Approximate values from a learned model for materials that may not exist (not calculations):

[ML-r²SCAN+rVV10 with HSE06 band edges] hexagonal tungsten disulfide (0001) contacted by rhombohedral molybdenum diboride (10-14) (remark: this method failed a lab check): Schottky barrier to the conduction band = 0.58 eV
[ML-r²SCAN+rVV10 with HSE06 band edges] hexagonal aluminum nitride (10-10) contacted by rhombohedral Ti5Al2C3 (0001), fit 3 (remark: this method failed a lab check): Schottky barrier to the conduction band = 2.39 eV
[ML-r²SCAN+rVV10 with HSE06 band edges] cubic barium stannate (100) contacted by cubic Ir3Ge7 (110) (remark: this method failed a lab check): Schottky barrier to the conduction band = -0.16 eV
[ML-r²SCAN+rVV10 with HSE06 band edges] monoclinic CaGa4O7 (100) contacted by cubic nickel monoaluminide (111) (remark: this method failed a lab check): Schottky barrier to the conduction band = 0.79 eV
[ML-r²SCAN+rVV10 with HSE06 band edges] tetragonal calcium peroxide (001) contacted by cubic lanthanum hexaboride (111) (remark: this method failed a lab check): Schottky barrier to the conduction band = 2.95 eV
[ML-r²SCAN+rVV10 with HSE06 band edges] Fm-3m TiN(100) on Pnma YScO3(100) (remark: this method failed a lab check): Schottky barrier to the conduction band = 2.04 eV
[ML-r²SCAN+rVV10 with HSE06 band edges] Cmcm ZrTe5(010) on P-3m1 MgO2H2(0001) (remark: this method failed a lab check): Schottky barrier to the conduction band = 5.16 eV
[ML-r²SCAN+rVV10 with HSE06 band edges] cubic cadmium selenide (100) contacted by fcc cobalt (100) (remark: this method failed a lab check): Schottky barrier to the conduction band = 0.46 eV
[ML-r²SCAN+rVV10 with HSE06 band edges] trigonal Hf2N2S (0001) contacted by hexagonal SrAg5 (11-21) (remark: this method failed a lab check): Schottky barrier to the conduction band = -0.06 eV
[ML-r²SCAN+rVV10 with HSE06 band edges] Imma BaAg2(011) on Cm InGa3N4(010) [wurtzite (11-20)] (remark: this method failed a lab check): Schottky barrier to the conduction band = 0.41 eV
[ML-r²SCAN+rVV10 with HSE06 band edges] rhombohedral Ca2PI (10-14) contacted by hexagonal neodymium (0001), fit 4 (remark: this method failed a lab check; 4f levels left out): Schottky barrier to the conduction band = 0.27 eV
[ML-r²SCAN+rVV10 with HSE06 band edges] monoclinic strontium metasilicate (11-1) contacted by hexagonal Nb2AlC (0001), fit 3 (remark: this method failed a lab check): Schottky barrier to the conduction band = 1.58 eV
[ML-r²SCAN+rVV10 with HSE06 band edges] orthorhombic indium(I) iodide (001) contacted by cubic V3Sb (110) (remark: this method failed a lab check): Schottky barrier to the conduction band = 0.62 eV
[ML-r²SCAN+rVV10 with HSE06 band edges] trirutile zinc antimonate (101) contacted by hexagonal Ta2AlC (0001) (remark: this method failed a lab check): Schottky barrier to the conduction band = -0.42 eV
[ML-r²SCAN+rVV10 with HSE06 band edges] P6/mmm LaZn5(10-10) on R-3c InF3(10-14), fit 2 (remark: this method failed a lab check): Schottky barrier to the conduction band = 0.22 eV
[ML-r²SCAN+rVV10 with HSE06 band edges] I4/mmm Pt2Si(101) on Pmc21 AlGaN2(100) [wurtzite (11-20)] (remark: this method failed a lab check): Schottky barrier to the conduction band = 2.28 eV
[ML-r²SCAN+rVV10 with HSE06 band edges] Al4Se3 (010) (Pnnm) contacted by cubic scandium trialuminide (100) (remark: this method failed a lab check): Schottky barrier to the conduction band = 0.48 eV
[ML-r²SCAN+rVV10 with HSE06 band edges] cubic silver chloride (100) contacted by hexagonal niobium nitride (10-12) (remark: this method failed a lab check): Schottky barrier to the conduction band = 0.23 eV
[ML-r²SCAN+rVV10 with HSE06 band edges] C2/c Pd5B2(100) on R-3m Sr2NI(10-14), fit 2 (remark: this method failed a lab check): Schottky barrier to the conduction band = 1.49 eV
[ML-r²SCAN+rVV10 with HSE06 band edges] I4/mcm V5Si3(100) on P63mc AlN(10-10) (remark: this method failed a lab check): Schottky barrier to the conduction band = 2.40 eV
[ML-r²SCAN+rVV10 with HSE06 band edges] chalcopyrite silver indium telluride (001) contacted by delafossite PtCoO2 (01-12) (remark: this method failed a lab check): Schottky barrier to the conduction band = 0.46 eV
[ML-r²SCAN+rVV10 with HSE06 band edges] orthorhombic yttrium orthoaluminate (100) contacted by cubic LaZn (110) (remark: this method failed a lab check): Schottky barrier to the conduction band = 2.43 eV
[ML-r²SCAN+rVV10 with HSE06 band edges] gallium selenide (0001) (P63/mmc) contacted by tetragonal pentaniobium trisilicide (110) (remark: this method failed a lab check): Schottky barrier to the conduction band = 0.89 eV
[ML-r²SCAN+rVV10 with HSE06 band edges] tetragonal CdZnTe2 (100) [zincblende (110)] contacted by α-Al (100) (remark: this method failed a lab check): Schottky barrier to the conduction band = 0.61 eV